Surrogate-model predictions for known or invented materials (not first-principles results).

Calculations on La₂Mg₂Al₃In₃Ga₂ in No. 99 with ML-r2SCAN meta-GGA yield a plasma frequency of 3.66 eV.
With ML-r²SCAN+rVV10, we obtain for the Y₃Ti₄Au₇(100) surface in No. 12 a work function of 3.70 eV.